# Approximate values from a learned model (not first-principles results)

an ML model of the study of adsorption in HSE06+D4 (starting from r2SCAN's structures) gives the (311) surface of Ni21Al2B6 (Fm-3m) an adsorption energy ΔE_Cl calculated with HSE06+D4 of -1.99 eV.

ML-r2SCAN gives a (111)-oriented La₄MnBi₂Se₆O₄ surface (P1) a DFT-r2SCAN adsorption energy of atomic chlorine of -1.07 eV.

ML-r2SCAN gives a (100)-oriented HfZr₂N surface (Cmmm) a DFT-r2SCAN adsorption energy of atomic sulfur of -3.88 eV.

an ML model of the study of adsorption in HSE06+D4 (starting from r2SCAN's structures) gives a (110)-oriented BaSn₂Ge₂ surface (I4/mmm) an adsorption energy ΔE_S calculated with HSE06+D4 of -1.03 eV.

ML-RPBE predicts that a (100)-oriented BiGaTe surface (Pnma) has an adsorption energy of CH₃ calculated with the RPBE functional of 1.50 eV.

ML-RPBE gives a (010)-oriented Sm₃Cu₂Ga₃ surface (Cmcm) an energy of nitrogen adsorption with the revised Perdew–Burke–Ernzerhof (RPBE) functional of -1.00 eV.

ML-RPBE predicts that a (221)-oriented Ce₂Sn surface (P4₂/mnm) has an adsorption energy of CH₃ calculated with the RPBE functional of 0.18 eV.

an ML model of the study of adsorption in HSE06 (starting from r2SCAN's structures) gives a (110)-oriented Al₂AsS₄ surface (P4/nnc) a CO adsorption energy (HSE06) of -0.31 eV.

ML-r2SCAN predicts that a (001)-oriented Cu₁₂O₂₉ surface (C2/m) has an energy of adsorption of OH (r²SCAN meta-GGA) of 1.29 eV.

ML-RPBE predicts that a (202̄3)-oriented Ta₄GeB₂As surface (P6̄m2) has an energy of oxygen adsorption with the revised Perdew–Burke–Ernzerhof (RPBE) functional of -1.86 eV.

ML-r2SCAN gives a (112̄1)-oriented Ac₂Ga₂NiO₇ surface (P6̄) an energy of adsorption of H₂O (r²SCAN meta-GGA) of -1.20 eV.

ML-r2SCAN gives a (110)-oriented Mg₄Zr₂BiTe₆ surface (I4/mmm) an energy of adsorption of H₂O (r²SCAN meta-GGA) of -0.93 eV.

ML-RPBE gives a (013)-oriented NiTh₂C₃ surface (Immm) an energy of hydrogen adsorption with the revised Perdew–Burke–Ernzerhof (RPBE) functional of -0.75 eV.

ML-RPBE gives a (121)-oriented BaGa₂As₂ surface (P2₁/c) an adsorption energy of CO calculated with the RPBE functional of -0.12 eV.

ML-r2SCAN gives the (71-1) surface of CrNi3Pt (C2/m) a DFT-r2SCAN adsorption energy of atomic oxygen of -0.91 eV.

ML-r2SCAN predicts that the (0001) surface of LuCuC2 (P63/mmc) has a DFT-r2SCAN adsorption energy of atomic hydrogen of -0.76 eV.

ML-RPBE gives a (100)-oriented Ti₂V₉Se₁₆ surface (P1̄) an energy of hydrogen adsorption with the revised Perdew–Burke–Ernzerhof (RPBE) functional of 0.36 eV.

ML-RPBE gives the (010) surface of Be3CdTe4 (P2/c) an adsorption energy of OH calculated with the RPBE functional of 0.33 eV.

ML-RPBE gives the (100) surface of ZnAs2 (P21/c) an energy of hydrogen adsorption with the revised Perdew–Burke–Ernzerhof (RPBE) functional of 0.83 eV.

an ML model of the study of adsorption in HSE06+D4 (starting from r2SCAN+rVV10's structures) predicts that a (100)-oriented Cu₃VTe₄ surface (P4̄3m) has a CO adsorption energy (HSE06+D4) of -1.08 eV.

an ML model of the study of adsorption in HSE06 (starting from r2SCAN's structures) predicts that the (001) surface of Na2SrCd2 (I4/mmm) has a H adsorption energy (HSE06) of 0.00 eV.

an ML model of the study of adsorption in HSE06+D4 (starting from r2SCAN's structures) gives a (011̄2)-oriented SnOS surface (R3̄m) an adsorption energy ΔE_N calculated with HSE06+D4 of 2.07 eV.

ML-RPBE gives the (114) surface of Pt4Zn3Al (I4/mmm) an energy of carbon adsorption with the revised Perdew–Burke–Ernzerhof (RPBE) functional of 3.51 eV.

ML-RPBE gives a (001)-oriented Cu₂₉Be₃Co₄ surface (Cm) an adsorption energy of OH calculated with the RPBE functional of -0.41 eV.

ML-r2SCAN predicts that a (001)-oriented Zr₆Al₂S surface (P2₁/c) has a DFT-r2SCAN adsorption energy of atomic carbon of 0.33 eV.

an ML model of the study of adsorption in HSE06 (starting from r2SCAN+rVV10's structures) gives a (021)-oriented YZrGe₂ surface (Cmcm) a CO adsorption energy (HSE06) of -1.35 eV.

an ML model of the study of adsorption in HSE06 (starting from r2SCAN's structures) predicts that a (101̄2)-oriented Y₂ScP₃ surface (P3̄m1) has a S adsorption energy (HSE06) of -0.74 eV.

ML-BEEF-vdW, on RPBE's structures predicts that a (022̄1)-oriented ScCo₃Pt₆Te₆ surface (R3̄) has a BEEF-vdW hydrogen adsorption energy E_ads of -0.21 eV.

ML-RPBE predicts that the (101) surface of OsAg6Au17 (Immm) has an energy of oxygen adsorption with the revised Perdew–Burke–Ernzerhof (RPBE) functional of 1.11 eV.

ML-r2SCAN predicts that the (11-20) surface of SrAl3Be (P6/mmm) has an energy of adsorption of CO (r²SCAN meta-GGA) of -1.27 eV.

ML-r2SCAN predicts that a (100)-oriented Mg₄PdGa surface (F4̄3m) has a DFT-r2SCAN adsorption energy of atomic sulfur of -2.24 eV.

ML-r2SCAN predicts that a (213̄1)-oriented Rb₂NiZn₆ surface (P321) has a DFT-r2SCAN adsorption energy of atomic nitrogen of 0.05 eV.